Values estimated by a neural network for possibly hypothetical materials (not first-principles results)

Task: estimate the ML-r²SCAN shifted to the HSE06 gap result for rhombohedral AgO8S2Sb in R-3, No. 148.
Answer: long-wavelength Δn 0.0204

Q: What does ML-r²SCAN+U shifted to the HSE06 gap give for monoclinic Co2K3O15Pa3Zn in Cc, No. 9?
A: The long-wavelength Δn is 0.106.

Q: What does ML-r²SCAN shifted to the HSE06 gap give for trigonal CaF6HgSr in P-31c, No. 163?
A: The long-wavelength Δn is 0.0220.

Q: What does ML-r²SCAN shifted to the HSE06 gap give for monoclinic Cd3F9Rh in Cc, No. 9?
A: The long-wavelength Δn is 0.033.

Task: estimate the ML-r²SCAN+rVV10 shifted to the HSE06 gap result for tetragonal Cl5K3Zn in I4/mcm, No. 140.
Answer: long-wavelength Δn 0.0048

Task: estimate the ML-r²SCAN+rVV10 shifted to the HSE06 gap result for monoclinic Ce2Na3NdS6 in C2/m, No. 12.
Answer: long-wavelength Δn 0.111

Task: estimate the ML-r²SCAN+rVV10 shifted to the HSE06 gap result for monoclinic HgNpO8S2 in C2/m, No. 12.
Answer: long-wavelength Δn 0.097

Q: What does ML-r²SCAN+rVV10 shifted to the HSE06 gap give for monoclinic GaIn2Li3O6 in C2, No. 5?
A: The long-wavelength Δn is 0.037.

Task: estimate the ML-r²SCAN+U shifted to the HSE06 gap result for monoclinic Li2MnO6Tl2 in C2/m, No. 12.
Answer: long-wavelength Δn 0.201

Task: estimate the ML-r²SCAN+rVV10 shifted to the HSE06 gap result for Ba4As2O in P21/m.
Answer: long-wavelength Δn 0.146

Task: estimate the ML-r²SCAN shifted to the HSE06 gap result for orthorhombic BGeInSe4 in Cccm, No. 66.
Answer: long-wavelength Δn 0.30

Task: estimate the ML-r²SCAN+rVV10 shifted to the HSE06 gap result for triclinic CdPb7S12Se8Y8 in P-1, No. 2.
Answer: long-wavelength Δn 0.073